Machine-learning estimates, not calculations

Na₂S(110)/HfSe₃(001) junction / ML-r²SCAN+rVV10 / work of separation: 0.33 J/m²
YZn(100)/In(001) junction / ML-r²SCAN+rVV10 / work of separation: 2.31 J/m²
Fm-3m PaN(111) on P4/mmm CoPt(001) / ML-r²SCAN+rVV10 / work of separation: 6.08 J/m²
Pt(111)/HoHg(100) junction / ML-r²SCAN+rVV10 / work of separation: 4.98 J/m²
Ru(0001) on SrVO3(110) (cubic perovskite structure) / ML-r²SCAN+rVV10 (remark: this method has passed no lab check, and failed one on pairs that react) / work of separation: 1.57 J/m²
LaZn₅(101̄0)/AlInP₂(112) [zincblende (110)] junction / ML-r²SCAN+rVV10 (remark: this method failed a lab check: work of separation) / work of separation: 2.09 J/m²
LaMg₃(110)/SmRh(100) junction / ML-r²SCAN+rVV10 / work of separation: 3.04 J/m²
Fm-3m Al(100) on P63/mmc MnSb(10-11) / ML-r²SCAN+rVV10 / work of separation: 1.95 J/m²
Ag(110)/CrO₂(101) junction / ML-r²SCAN+rVV10 / work of separation: 1.57 J/m²
I4/mmm Sr4As2O(001) on F-43m AgI(110) / ML-r²SCAN+rVV10 / work of separation: 0.86 J/m²
TiC(100)/YZn(100) junction / ML-r²SCAN+rVV10 / work of separation: 2.8 J/m²
Hf₃Te₂(001)/PtSn(101̄0) junction / ML-r²SCAN+rVV10 / work of separation: 0.48 J/m²
AuSn(101̄0)/InPO₄(010) junction / ML-r²SCAN+rVV10 (remark: this method failed a lab check: work of separation) / work of separation: 0.85 J/m²
Nb₅Ge₃(101)/MgGeN₂(010) junction / ML-r²SCAN+rVV10 (remark: this method failed a lab check: work of separation) / work of separation: 2.74 J/m²
Cmcm CsCuO(100) on P63mc GaN(10-10) / ML-r²SCAN+rVV10 / work of separation: 0.98 J/m²
FeAs₂(101)/PbZrO₃(001) junction / ML-r²SCAN+rVV10 / work of separation: 1.12 J/m²
P63/mmc Co(0001) on I4/m Nb21S8(100) / ML-r²SCAN+rVV10 / work of separation: 3.64 J/m²
Im-3m Cr(100) on Fm-3m Au(111) / ML-r²SCAN+rVV10 / work of separation: 3.23 J/m²
SiO₂(001) (P4₁2₁2)/BaNiF₆(101̄0) junction / ML-r²SCAN+rVV10 / work of separation: 1.46 J/m²
Os(0001) on ScPO4(100) (zircon structure) / ML-r²SCAN+rVV10 (remark: this method failed a lab check: a work of adhesion's change between two substrates) / work of separation: 0.72 J/m²
Re(0001)/YB₁₂(110) junction / ML-r²SCAN+rVV10 / work of separation: 5.15 J/m²
Pm-3m YAg(110) on P6/mmm ThNi2(10-11) / ML-r²SCAN+rVV10 / work of separation: 2.57 J/m²
MoP(101̄0)/MgAu(111) junction / ML-r²SCAN+rVV10 / work of separation: 1.84 J/m²
R-3m PtCoO2(0001) on Fm-3m Pt(110) / ML-r²SCAN+rVV10 / work of separation: 4.88 J/m²